Machine-learning estimates for known or invented materials (not first-principles results).

ML-r²SCAN with HSE06 band edges run on diamond(111)/LaPd5 interface (remark: this method failed a lab check) finished: n-type barrier height = 3.99 eV
ML-r²SCAN run on Zn in P6/mmm, (20-21) surface finished: WF = 4.21 eV
ML-r²SCAN+rVV10 with HSE06 band edges run on Na(110) on SiC(110) (zinc blende structure) finished: n-type barrier height = 0.48 eV
ML-r²SCAN on a learned potential's paths run on Na2Ag2GeS4 in Fddd, Ag migration by the vacancy mechanism, charge: 1, path: the easiest finished: migration barrier = 0.58 eV